# Surrogate-model predictions for possibly hypothetical materials

formula; method; remark; result
thortveitite-type In2Si2O7(110)/cubic CdF2(111) interface; ML-r2SCAN+rVV10 with HSE06 band edges; -; conduction offset (film less substrate) 0.95 eV
B2 HoRh(100) contact on defect chalcopyrite ZnIn2Se4(001), lattice match 4; ML-r2SCAN+rVV10 with HSE06 band edges; "this method failed a lab check; 4f levels left out"; hole barrier 1.46 eV